Estimates, from a fitted model

# ML-estimated room-temperature thermal conductivity [W/mK]; ML-estimated formation enthalpy per atom [eV/atom]; ML-estimated Debye temperature [K]; ML-estimated mean atomic volume [Å³]
Ge₀.₉Si₂.₁N₃.₇₁O₀.₂₂ = 19.4, -1.05, 790, 11.61
hexagonal Tm₈CoSb₃ [P6₃mc] = 1.16, -0.76, 220, 26.0
hexagonal Ag₀.₈₇Sb₀.₁₃ [P6₃/mmc] = 48.6, -0.02, 195, 18.00
ZrPt₃Se₂S₆ = 7.0, -0.71, 234, 19.86
Ca3.7Lu0.3Bi3 = 0.80, -0.96, 181, 31.6
cubic In₀.₃₃Ge₀.₆₇ [Fd3̄m] = 20.9, 0.06, 195, 22.3
Sr₂CdSb₂ = 0.97, -0.90, 211, 33.1
Lu₂Ni₅SnO₁₀ = 3.61, -2.09, 454, 10.94
ScAsH6O2F8 = 1.07, -2.09, 272, 11.39
Mn(IO)₂ = 1.59, -0.98, 181, 22.7
Cu0.55Ag0.4InTe1.9S0.1 = 1.28, -0.32, 178, 30.6
Cs₅Al₃As₄ = 1.23, -0.62, 147, 34.4
Ca2.958Mn0.003Fe0.097P0.002Al1.94Si3O12 = 7.1, -3.40, 821, 10.40
rhombohedral NdNiPO [R3̄m] = 5.6, -2.08, 316, 15.82
Y2SSb = 15.9, -1.79, 295, 25.2
AgSbSeO = 0.64, -0.66, 220, 18.51
Sr₀.₀₃Ca₂.₈₈Al₁.₉Fe₀.₀₉Si₃Rh₀.₁O₁₂ = 6.2, -3.37, 800, 10.43
hexagonal Nd₃CaSb₅ [P6₃/mcm] = 7.8, -1.15, 228, 28.5
Cs3SbBr3Cl3 = 0.301, -1.64, 118, 38.9
Al0.86B0.14N = 10.2, -1.54, 934, 10.05
GaS₃Sn = 1.49, -0.67, 226, 23.4
MgGeAs₂ = 8.4, -0.34, 296, 24.3
SnSeTe = 1.59, -0.30, 164, 28.9
NaAl₂SI₅ = 0.66, -1.06, 116, 37.3
HgH = 9.6, 0.18, 113, 16.08
GaSiTe3 = 1.06, -0.30, 184, 29.6
Zn0.84Be0.16Se = 4.67, -0.88, 285, 21.7
AgCsI₂ = 0.262, -1.07, 98.9, 41.3
Cu₀.₆₉Zn₀.₃₁Cr₂Se₄ = 2.17, -0.66, 262, 20.2
NaLu(WO₄)₂ = 2.85, -2.66, 315, 12.21
CdSbAsSe₄ = 0.62, -0.32, 171, 26.3
HgBiS = 1.17, -0.22, 110, 27.1